Surrogate-model predictions

compound & functional & remark & result \\
\hline
hcp Os (0001)/bcc Na (100) & estimated r²SCAN+rVV10 & - & work of separation (WoS) 1.72 J m⁻² \\
body-centered tetragonal In (101)/cubic HoTl (111) & estimated r²SCAN+rVV10 & - & work of separation (WoS) 1.76 J m⁻² \\
Pm-3m ThRh3(100) on P42/mnm TaO2(110) & estimated r²SCAN+rVV10 & - & work of separation (WoS) 2.37 J m⁻² \\
Pmmn CuTe(001) on Pm-3m SrMg(100) & estimated r²SCAN+rVV10 & - & work of separation (WoS) 1.62 J m⁻² \\
tetragonal TaO$_{2}$ (100)/orthorhombic ScGe (010) & estimated r²SCAN+rVV10 & - & work of separation (WoS) 1.48 J m⁻² \\
hexagonal CdSe (10-10)/cubic SrS (100) & estimated r²SCAN+rVV10 & - & work of separation (WoS) 0.46 J m⁻² \\
rhombohedral MgAl$_{2}$Se$_{4}$ (0001)/orthorhombic SrGd$_{2}$O$_{4}$ (100) & estimated r²SCAN+rVV10 & - & work of separation (WoS) 0.27 J m⁻² \\
cubic LaAlO$_{3}$ (110)/cubic Ho$_{2}$O$_{3}$ (110) & estimated r²SCAN+rVV10 & - & work of separation (WoS) 1.89 J m⁻² \\
P6/mmm YSi2(10-11) on Fm-3m Ag(110) & estimated r²SCAN+rVV10 & - & work of separation (WoS) 1.59 J m⁻² \\
antiperovskite Ti$_{3}$AlN (100)/hexagonal CaAgAs (10-10) & estimated r²SCAN+rVV10 & this method failed a lab check: work of separation & work of separation (WoS) 2.35 J m⁻² \\
P-3m1 Ti2O(10-10) on P42/mnm SnO2(101) & estimated r²SCAN+rVV10 & this method failed a lab check: work of separation & work of separation (WoS) 6.51 J m⁻² \\
R-3m Bi(0001) on Pnma SnSe(100) & estimated r²SCAN+rVV10 & this method failed a lab check: work of separation & work of separation (WoS) 0.38 J m⁻² \\
orthorhombic MoO$_{3}$ (100)/zinc-blende BeTe (110) & estimated r²SCAN+rVV10 & - & work of separation (WoS) 0.79 J m⁻² \\
tetragonal CoSn$_{2}$ (100)/cubic RbBr (110) & estimated r²SCAN+rVV10 & this method failed a lab check: work of separation & work of separation (WoS) 0.31 J m⁻² \\
Pu2C3-type Y$_{2}$C$_{3}$ (100)/cubic SrS (100) & estimated r²SCAN+rVV10 & this method failed a lab check: work of separation & work of separation (WoS) 0.78 J m⁻² \\
Fm-3m Al(110) on P63/mmc TaS2(0001) & estimated r²SCAN+rVV10 & - & work of separation (WoS) 1.54 J m⁻² \\
I41md NbP(103) on P6/mmm YSi2(10-11) & estimated r²SCAN+rVV10 & - & work of separation (WoS) 1.86 J m⁻² \\
Pbcn Mo2C(010) on Fm-3m RbI(110) & estimated r²SCAN+rVV10 & this method failed a lab check: work of separation & work of separation (WoS) 0.82 J m⁻² \\
Pm-3m VRh3(110) on R-3m NaLuS2(10-14) & estimated r²SCAN+rVV10 & this method failed a lab check: work of separation & work of separation (WoS) 2.01 J m⁻² \\
hexagonal Ta$_{2}$GaC (0001)/orthorhombic HfTe$_{5}$ (010) & estimated r²SCAN+rVV10 & - & work of separation (WoS) 1.93 J m⁻² \\
Fe (110)/B$_{2}$O$_{3}$ (01−11) (trigonal boria structure) & estimated r²SCAN+rVV10 & this method failed a lab check: a work of adhesion's change between two substrates & interfacial cleavage energy 0.79 J m⁻² \\
C15 ZrW$_{2}$ (100)/cubic K$_{2}$O (111) & estimated r²SCAN+rVV10 & this method failed a lab check: work of separation & work of separation (WoS) 1.49 J m⁻² \\
In (101)/MoB (110) (α-MoB structure) & estimated r²SCAN+rVV10 & this method has passed no lab check, and failed one on pairs that react & interfacial cleavage energy 2.04 J m⁻² \\
hexagonal Ti$_{2}$AlC (0001)/tetragonal RbAlF$_{4}$ (100) & estimated r²SCAN+rVV10 & this method failed a lab check: work of separation & work of separation (WoS) 0.97 J m⁻² \\
Fd-3m YIr2(100) on F-43m AlP(110) & estimated r²SCAN+rVV10 & this method failed a lab check: work of separation & work of separation (WoS) 2.48 J m⁻² \\
Pm-3m VIr3(110) on R-3m NaScO2(10-14) & estimated r²SCAN+rVV10 & this method failed a lab check: work of separation & work of separation (WoS) 1.13 J m⁻² \\
Y(0001) on Ti2N(111) (anti-rutile structure) & estimated r²SCAN+rVV10 & this method has passed no lab check, and failed one on pairs that react & interfacial cleavage energy 2.53 J m⁻² \\
La (001)/VSi-terminated V$_{3}$Si (001) (A15 structure) & estimated r²SCAN+rVV10 & this method has passed no lab check, and failed one on pairs that react & interfacial cleavage energy 2.89 J m⁻² \\
orthorhombic Pb$_{2}$OClF (010)/cubic Si (100) & estimated r²SCAN+rVV10 & - & work of separation (WoS) 0.74 J m⁻² \\
L12 VRh$_{3}$ (100)/bcc Ta (110) & estimated r²SCAN+rVV10 & - & work of separation (WoS) 5.9 J m⁻² \\
Ir (001)/N-terminated MoN (11−20) (δ-MoN structure) & estimated r²SCAN+rVV10 & this method has passed no lab check, and failed one on pairs that react & interfacial cleavage energy 2.75 J m⁻² \\
Fm-3m Co2FeAl(111) on I41md NbAs(001) & estimated r²SCAN+rVV10 & - & work of separation (WoS) 4.99 J m⁻² \\